Estimates, from a fitted model

# ML-estimated band gap energy [eV]; ML-estimated thermal conductivity λ [W/(cm K)]; ML-estimated formation enthalpy [eV/atom]
Ru0.3Os0.7Se2, 1.0, 0.076, -0.49
I3 O9 Tm1, 4.1, 0.011, -1.02
Ca2 Nb1 Nd1 O6, 3.9, 0.019, -3.37
Ba0.9Sr0.1Si2, 1.2, 0.028, -0.47
Sr1.6Eu0.4GeSe4 (space group P21, No. 4), 2.0, 0.0072, -1.51
Pr0.192La0.768GaO3 (space group Pnma, No. 62), 4.5, 0.036, -3.06
Sr3Sc2O6, 4.8, 0.027, -3.48
Al3 Bi4 Dy1 O12, 3.5, 0.015, -2.39
Cu0.07In0.93Cr2Se4, 0.9, 0.019, -0.68
Al1 Br4 Ho2 Li1 O15, 5.1, 0.013, -1.22
Fe2 Na3 Se8 Tb3, 1.3, 0.013, -1.48
Ba3 Ge1 O8 Sb2, 3.3, 0.013, -2.40
SbRuS, 1.0, 0.10, -0.47
Al1 S8 Zn4, 3.0, 0.022, -0.90
Ba1 La2 O6 Te1, 3.7, 0.012, -2.91
CsPbBr1.95Cl1.05, 2.5, 0.0033, -1.50
Sn0.57Pb0.43Se0.9S0.1, 0.48, 0.0053, -0.46
NaBiSe1.8S0.2 (space group R-3m), 0.72, 0.0063, -0.72
Bi2 Mn1 O4, 2.2, 0.020, -1.50
Mn0.3Co0.7Sb2O4, 2.3, 0.021, -1.50
Tl0.97N0.03ReO4, 3.2, 0.011, -1.48
Mg0.5Mn0.5SiN2, 3.8, 0.12, -1.23
Cs2Sr3Sc2S2O5, 4.0, 0.015, -2.87
H1 O6 Os2 Tm1, 0.36, 0.031, -1.81